Machine-learning estimates, not calculations

ML-predicted r2SCAN+rVV10 predicts that I4/mmm Th2N2Te(101) on P-3m1 Sm2O2S(0001) has an ideal work of separation of 1.08 J m⁻².
ML-predicted r2SCAN+rVV10 predicts that SrTiN₂(001) on SiS₂(110) has an ideal work of separation of 0.32 J m⁻².
ML-predicted r2SCAN+rVV10 predicts that WC(11-20) on Pd(100) has an ideal work of separation of 5.01 J m⁻².
ML-predicted r2SCAN+rVV10 predicts that Rh₂P(111) on Ag₃PS₄(010) (remark: this method failed a lab check: work of separation) has an ideal work of separation of 1.35 J m⁻².
ML-predicted r2SCAN+rVV10 predicts that Mn₂Au(001) on TaN(10-11) (P-62m) has an ideal work of separation of 3.01 J m⁻².
ML-predicted r2SCAN+rVV10 predicts that Pd(100) on HgCdTe₂(100) [zincblende (110)] (remark: this method failed a lab check: work of separation) has an ideal work of separation of 2 J m⁻².
ML-predicted r2SCAN+rVV10 gives I4/mmm Sr4As2O(001) on P2/c ZnWO4(010) an ideal work of separation of 1.26 J m⁻².
ML-predicted r2SCAN+rVV10 predicts that Fd-3m ZnAl2O4(110) on Immm RbO(001) has an ideal work of separation of 0.59 J m⁻².
ML-predicted r2SCAN+rVV10 gives I4/mmm NbGa3(101) on Cmc21 K2Se3(110) (remark: this method failed a lab check: work of separation) an ideal work of separation of 1.3 J m⁻².
ML-predicted r2SCAN+rVV10 gives Y₂BiO₂(001) on TaP(103) an ideal work of separation of 2.56 J m⁻².
ML-predicted r2SCAN+rVV10 gives AuSn(0001) on WSe₂(0001) (remark: this method failed a lab check: work of separation) an ideal work of separation of 0.49 J m⁻².
ML-predicted r2SCAN+rVV10 predicts that Im-3m V(100) on P4/mbm V3B2(100) has an ideal work of separation of 5.72 J m⁻².
ML-predicted r2SCAN+rVV10 predicts that ZnV₂O₆(001) on MgTa₂O₆(100) has an ideal work of separation of 1.54 J m⁻².
ML-predicted r2SCAN+rVV10 predicts that P63/mmc Co(10-11) on Pnma BaCl2(100) (remark: this method failed a lab check: work of separation) has an ideal work of separation of 0.76 J m⁻².
ML-predicted r2SCAN+rVV10 gives I4/mmm In(101) on P42/mnm MnO2(101) (remark: this method failed a lab check: work of separation) an ideal work of separation of 1.62 J m⁻².
ML-predicted r2SCAN+rVV10 predicts that MgB₂(10-11) on MoP(0001) has an ideal work of separation of 4.72 J m⁻².